Approximate values from a learned model.

When crystalline Ru3Sc on amorphous ZrO2 is calculated with ML-DFT-r2SCAN (remark: a learned potential made the glass), the unrelaxed work of separation is 3.9 J/m².
When CuZn(110) on a rock salt-type CaO(001) substrate is calculated with ML-r2SCAN+rVV10 with HSE06 band edges, the electron barrier is 2.9 eV.
We ran ML-r2SCAN+rVV10 on the interchange of one Se atom and one Te atom in Ge₂TeSe (space group R3̄m, no. 166) (charge: 0) and found that its energy to exchange two nearby atoms is 0.1 eV.
We ran ML-DFT-r2SCAN on the (100) surface plane of Al₂SeS₂ (space group Fddd, no. 70) and found that its surface energy is 0.4 J/m².
We ran ML-r2SCAN+U+rVV10 on the (010) surface plane of Tb₃PO₄ (space group Pmn2₁, no. 31) and found that its surface energy is 1.1 J/m².
When non-crystalline aluminum phosphorus lanthanum oxide (P/(Al+P+La) = 0.22, La/(Al+P+La) = 0.16) is calculated with ML-r2SCAN+rVV10 (remark: a learned potential made the glass), the density is 3.6 g/cm³.
We ran ML-r2SCAN+rVV10 on La2Ni5Bi5 (space group C2/m) and found that its plasma frequency is 2.7 eV.
We ran ML-DFT-r2SCAN on ZrTiTlAs₂ (space group I4/mmm, no. 139) and found that its phonon-limited resistivity at 300 K is 46 μΩ cm.